Estimates, from a fitted model

# ML-estimated band gap [eV]; ML-estimated Young's modulus [GPa]; ML-estimated Debye temperature Θ_D [K]; ML-estimated formation enthalpy [eV per atom]; ML-estimated thermal conductivity [W/(m K)]
Hg3PS4Br is 2.58, 36.4, 158, -0.35, 0.471
P2Se3SO15 is 4.56, 49.9, 316, -1.4, 1.87
MoNiSr<sub>2</sub>S<sub>6</sub> is 0.63, 64, 267, -1.3, 1.04
Nb<sub>1.9</sub>V<sub>0.1</sub>O<sub>5</sub> is 3.25, 168, 471, -2.8, 2.33
TmCs<sub>2</sub>Br<sub>5</sub> is 5.43, 17.4, 122, -2.2, 0.497
CaFe2PNF8 is 3.86, 68, 383, -2.8, 1.32
BiMnBaSb is 0.08, 59, 183, -0.70, 3.16
Ba<sub>2</sub>Mn<sub>0.2</sub>Co<sub>0.8</sub>WO<sub>6</sub> is 2.35, 163, 361, -2.7, 2.64
EuAl<sub>2</sub>S<sub>4</sub> is 2.98, 62, 303, -1.8, 1.95
Cr<sub>0.08</sub>Mg<sub>0.92</sub>Ni<sub>2</sub>F<sub>6</sub> is 5.37, 126, 508, -2.8, 6.3
CuZnTe<sub>2</sub>O<sub>4</sub>F<sub>4</sub> is 2.88, 66, 295, -1.7, 1.36
Hg<sub>2</sub>Nd<sub>2</sub>Te<sub>5</sub> is 0.84, 47.1, 159, -1.0, 0.62
Zn<sub>0.08</sub>Pd<sub>0.92</sub>S<sub>2</sub> is 0.95, 64, 260, -0.30, 14.3
HgCr<sub>0.7</sub>Se<sub>0.3</sub>O<sub>4</sub> is 2.48, 42.1, 213, -1.1, 1.47
In<sub>2.85</sub>Al<sub>0.15</sub>As<sub>2</sub>P is 0.81, 76, 262, -0.33, 8.6
KNa2ScO3 is 4.34, 80, 447, -2.4, 2.39
CoSc<sub>3</sub>B<sub>4</sub>O<sub>12</sub> is 3.71, 204, 687, -3.0, 6.8
Cu<sub>3</sub>CaSi<sub>4</sub>O<sub>12</sub> is 2.92, 187, 637, -2.5, 3.87
RbCdFe<sub>3</sub>O<sub>6</sub> is 1.98, 104, 374, -1.7, 3.25
CoSrSO is 1.38, 88, 306, -1.8, 2.60
HfRb<sub>2</sub>Cl<sub>6</sub> is 5.25, 20.0, 161, -2.3, 0.88
LuV0.05P0.95O4 is 6.20, 179, 480, -3.3, 8.3
I-42d CuNS1.9O0.1 is 1.97, 46.4, 275, 0.21, 2.27
InHg4As0.9Br5.1 is 2.22, 23.2, 117, -0.59, 0.321